Formula  Method  Remark  Unrelaxed W_sep [J/m^2]
Os3Sr/HfO2 stack  ML-r2SCAN  a learned potential made the glass  2.26
Ti3Ag/SiO2 stack  ML-r2SCAN  a learned potential made the glass  1.57
IrNi/ZrO2 stack, interfacial oxygen 2 nm⁻²  ML-r2SCAN  a learned potential made the glass  2.30
Sb3Ag/ZrO2 stack, interfacial oxygen 7 nm⁻²  ML-r2SCAN  a learned potential made the glass  2.48
PtY/HfO2 stack, interfacial oxygen 7 nm⁻²  ML-r2SCAN  a learned potential made the glass  3.60
crystalline Nb3Pt/HfSiO4 stack, interfacial oxygen 2 nm⁻²  ML-r2SCAN  a learned potential made the glass  2.23
crystalline Mo3AlN4/HfO2 stack, interfacial oxygen 4.5 nm⁻²  ML-r2SCAN  a learned potential made the glass  4.28
largely disordered Tc3Mo/ZrO2 stack  ML-r2SCAN  a learned potential made the glass  2.80
crystalline Hf3NiMg4/ZrO2 stack  ML-r2SCAN  a learned potential made the glass  3.34
crystalline TiN on amorphous HfO2  ML-r2SCAN  a learned potential made the glass  1.80
PtRu/ZrO2 stack  ML-r2SCAN  a learned potential made the glass  1.81
largely disordered MgRu/HfO2 stack  ML-r2SCAN  a learned potential made the glass  3.50